# Neural-network predictions for known or invented materials (not calculations)

| crystal | symmetry | case | functional | remark | result |
|---|---|---|---|---|---|
| tetragonal Mo2HfLaK3O11 | I-4, #82 | - | ML-r²SCAN | - | electronic permittivity by r2SCAN 3.5 |
| rhombohedral Pt7MnN16(14-50) surface | R-3, #148 | - | ML-r²SCAN | - | surface energy 1.8 J/m2 |
| glassy Ge–Te–Se (34 at.% Ge, 25 at.% Te and 41 at.% Se) | - | - | ML-r2SCAN+rVV10 | a learned potential made the glass | Young's modulus 19 GPa |
| triclinic TaRbB2O6(100) surface | P-1, #2 | from the bulk band edges | ML-HSE06 | - | ionization energy 7.8 eV |
| monoclinic Ta2Se3 | C2/m, #12 | - | ML-r²SCAN | - | plasma frequency 1.7 eV |
| GeSeO4 | Pnma | (100) surface, from the bulk band edges | ML-r2SCAN+rVV10 | - | ionization energy 9.2 eV |
| 1L-GaS/Re(10-10) interface | - | - | ML-r2SCAN+rVV10 | - | unrelaxed work of separation 1.7 J/m² |
| tetragonal AgY2Si2(110) surface | P4/mbm, #127 | - | ML-r²SCAN | - | surface energy 1.4 J/m2 |
| Cu2ZnSnS4 | I-42m | - | ML-r²SCAN | - | mean electron mass 0.13 m_e |
| Hf4W8C3O3 | P21/c | - | ML-r2SCAN+rVV10 | - | energy of formation -1.1 eV/atom |
| tetragonal CsSb4F13 | I4/m, #87 | - | ML-r2SCAN+rVV10 | - | mean electron mass 1.8 m_e |
| tetragonal Mg3Zr2Si4 | P41212, #92 | - | ML-r²SCAN | - | energy of formation -0.4 eV/atom |
| amorphous Zr45Si43O12 at 2.878 g/cm³ | - | - | ML-r2SCAN+rVV10 | a learned potential made the glass | formation energy -0.8 eV/atom |
| SnGe7Se8 | R3m | Sn vacancy | ML-HSE06 | further charges may be stable | transition level above valence band (0/-1) 0.0 eV |
| triclinic Ba8Al10O41B12 | P-1, #2 | Be_B defect | ML-HSE06 | further charges may be stable | transition level above valence band (+1/0) 0.4 eV |
| melt-quenched amorphous Zr–Co (83 at.% Zr and 17 at.% Co) | - | - | ML-r²SCAN | a learned potential made the glass | density 6.8 g/cm³ |